Surrogate-model predictions (not simulated directly):

ML-r2SCAN run on As4Ga4Pd9Pt3 (space group Pmc21) finished: compression modulus = 155 GPa
ML-r2SCAN run on In3Ti4W(110) surface (space group P4/mmm) finished: WF = 4.39 eV
ML-HSE06 + SOC run on In0.125Ga0.875As0.1875Sb0.8125/gallium antimonide interface, coherently strained to (110)-oriented GaP0.1875Sb0.8125 (remark: this method failed a lab check) finished: barrier height for holes going from In0.125Ga0.875As0.1875Sb0.8125 to GaSb = -0.11 eV
ML-r2SCAN+rVV10 with HSE06 band edges run on cubic copper niobium selenide (100) covered by cubic bismuth stannate (110) finished: barrier height for holes going from Bi2Sn2O7 to Cu3NbSe4 = -1.82 eV